# ML estimates (not simulated directly)

Task: estimate the ML model of a dielectric-dependent hybrid + SOC result for Sr0.5Pb0.5SnO3/PbTiO3 on LaScO3(001) (remark: this method failed a lab check).
Answer: conduction band step from Sr$_{0.5}$Pb$_{0.5}$SnO$_3$ to PbTiO$_3$ -0.38 eV

Task: estimate the ML model of a dielectric-dependent hybrid + SOC result for the interface of β-Al$_{1.25}$In$_{0.5}$Ga$_{0.25}$O$_3$ with β-Al$_{1.25}$Ga$_{0.75}$O$_3$ (substrate: β-Al$_{0.5}$Ga$_{1.5}$O$_3$($\bar{2}$01)) (remark: this method failed a lab check).
Answer: conduction band step from β-Al$_{1.25}$In$_{0.5}$Ga$_{0.25}$O$_3$ to β-Al$_{1.25}$Ga$_{0.75}$O$_3$ 0.49 eV

Q: What does an ML model of a dielectric-dependent hybrid + SOC give for the interface of AgTa$_{0.5}$Nb$_{0.5}$O$_3$ with NaSbO$_3$ (substrate: AgSbO$_3$(001)) (remark: this method failed a lab check)?
A: The conduction band step from AgTa$_{0.5}$Nb$_{0.5}$O$_3$ to NaSbO$_3$ is -0.78 eV.

Q: What does an ML model of a dielectric-dependent hybrid + SOC give for Ba0.5Ca0.5Sn0.5Ti0.5O3/YScO3 on LaScO3(001) (remark: this method failed a lab check)?
A: The conduction band step from Ba$_{0.5}$Ca$_{0.5}$Sn$_{0.5}$Ti$_{0.5}$O$_3$ to YScO$_3$ is 1.93 eV.

Q: What does an ML model of a dielectric-dependent hybrid + SOC give for the interface of β-Ga$_2$O$_3$ with β-Al$_{1.5}$In$_{0.5}$O$_3$ (substrate: β-Al$_{1.25}$In$_{0.5}$Ga$_{0.25}$O$_3$(010)) (remark: this method failed a lab check)?
A: The conduction band step from β-Ga$_2$O$_3$ to β-Al$_{1.5}$In$_{0.5}$O$_3$ is 0.83 eV.

Task: estimate the ML model of a dielectric-dependent hybrid + SOC result for the interface of AgTa$_{0.75}$Nb$_{0.25}$O$_3$ with KTa$_{0.75}$Nb$_{0.25}$O$_3$ (substrate: CaZrO$_3$(001)) (remark: this method failed a lab check).
Answer: conduction band step from AgTa$_{0.75}$Nb$_{0.25}$O$_3$ to KTa$_{0.75}$Nb$_{0.25}$O$_3$ -0.08 eV

Q: What does an ML model of a dielectric-dependent hybrid + SOC give for LaAl0.25Y0.75O3/KTaO3 on NdScO3(001) (remark: this method failed a lab check)?
A: The conduction band step from LaAl$_{0.25}$Y$_{0.75}$O$_3$ to KTaO$_3$ is -3.02 eV.

Q: What does an ML model of a dielectric-dependent hybrid + SOC give for the interface of β-Al$_{0.25}$In$_{0.25}$Ga$_{1.5}$O$_3$ with β-AlGaO$_3$ (substrate: β-Al$_{0.75}$Ga$_{1.25}$O$_3$(001)) (remark: this method failed a lab check)?
A: The conduction band step from β-Al$_{0.25}$In$_{0.25}$Ga$_{1.5}$O$_3$ to β-AlGaO$_3$ is 1.00 eV.

Q: What does an ML model of a dielectric-dependent hybrid + SOC give for the interface of β-Al$_{0.5}$Ga$_{1.5}$O$_3$ with β-Al$_{0.5}$In$_{0.25}$Ga$_{1.25}$O$_3$ (substrate: β-Al$_{1.5}$In$_{0.25}$Ga$_{0.25}$O$_3$(010)) (remark: this method failed a lab check)?
A: The conduction band step from β-Al$_{0.5}$Ga$_{1.5}$O$_3$ to β-Al$_{0.5}$In$_{0.25}$Ga$_{1.25}$O$_3$ is -0.31 eV.

Task: estimate the ML model of a dielectric-dependent hybrid + SOC result for β-Al1.25Ga0.75O3/β-Al1.5In0.25Ga0.25O3 on β-Al0.5Ga1.5O3(−201) (remark: this method failed a lab check).
Answer: conduction band step from β-Al$_{1.25}$Ga$_{0.75}$O$_3$ to β-Al$_{1.5}$In$_{0.25}$Ga$_{0.25}$O$_3$ -0.05 eV

Q: What does an ML model of a dielectric-dependent hybrid + SOC give for KTa0.75Nb0.25O3/LaAl0.25Lu0.75O3 on NaNbO3(001) (remark: this method failed a lab check)?
A: The conduction band step from KTa$_{0.75}$Nb$_{0.25}$O$_3$ to LaAl$_{0.25}$Lu$_{0.75}$O$_3$ is 3.49 eV.

Task: estimate the ML model of a dielectric-dependent hybrid + SOC result for the interface of KTa$_{0.75}$Nb$_{0.25}$O$_3$ with LaAl$_{0.5}$Sc$_{0.5}$O$_3$ (substrate: AgNbO$_3$(001)) (remark: this method failed a lab check).
Answer: conduction band step from KTa$_{0.75}$Nb$_{0.25}$O$_3$ to LaAl$_{0.5}$Sc$_{0.5}$O$_3$ 3.00 eV

Task: estimate the ML model of a dielectric-dependent hybrid + SOC result for the interface of Sr$_{0.5}$Pb$_{0.5}$SnO$_3$ with BaTiO$_3$ (substrate: Sr$_{0.5}$Pb$_{0.5}$Hf$_{0.75}$Ti$_{0.25}$O$_3$(001)) (remark: this method failed a lab check).
Answer: conduction band step from Sr$_{0.5}$Pb$_{0.5}$SnO$_3$ to BaTiO$_3$ -0.34 eV

Q: What does an ML model of a dielectric-dependent hybrid + SOC give for the interface of Sr$_{0.5}$Ca$_{0.5}$Zr$_{0.75}$Ti$_{0.25}$O$_3$ with LaScO$_3$ (substrate: KTaO$_3$(001)) (remark: this method failed a lab check)?
A: The conduction band step from Sr$_{0.5}$Ca$_{0.5}$Zr$_{0.75}$Ti$_{0.25}$O$_3$ to LaScO$_3$ is 1.69 eV.

Q: What does an ML model of a dielectric-dependent hybrid + SOC give for the interface of β-AlGaO$_3$ with β-Al$_{0.75}$In$_{0.5}$Ga$_{0.75}$O$_3$ (substrate: β-In$_{0.25}$Ga$_{1.75}$O$_3$(001)) (remark: this method failed a lab check)?
A: The conduction band step from β-AlGaO$_3$ to β-Al$_{0.75}$In$_{0.5}$Ga$_{0.75}$O$_3$ is -0.69 eV.

Q: What does an ML model of a dielectric-dependent hybrid + SOC give for the interface of AgTa$_{0.25}$Nb$_{0.75}$O$_3$ with Ba$_{0.5}$Ca$_{0.5}$ZrO$_3$ (substrate: Ca$_{0.5}$Pb$_{0.5}$Zr$_{0.75}$Ti$_{0.25}$O$_3$(001)) (remark: this method failed a lab check)?
A: The conduction band step from AgTa$_{0.25}$Nb$_{0.75}$O$_3$ to Ba$_{0.5}$Ca$_{0.5}$ZrO$_3$ is 2.04 eV.